{"compound": "Ti2In2O7", "space_group": "#12", "system": "Ti_In", "method": "ML-DD-RSH-CAM", "remark": "further charges may be stable", "transition level above valence band (0/-1) [eV]": 5.73}
{"compound": "ZnSc2S4", "space_group": "#62", "system": "Va_Sc, at the chemical potential limit most favorable to the defect", "method": "ML-r2SCAN with HSE06 band edges", "remark": "further charges may be stable", "formation energy with Fermi level in mid gap [eV]": 1.96}
{"compound": "BaSr2GeS4", "space_group": "#121", "method": "ML-HSE06", "remark": "without LO-TO splitting", "top optical phonon [cm-1]": 311}
{"compound": "WN/Si (100), with interfacial Y", "method": "ML-r2SCAN with HSE06 band edges", "remark": "this method failed a lab check", "electron barrier [eV]": 0.26}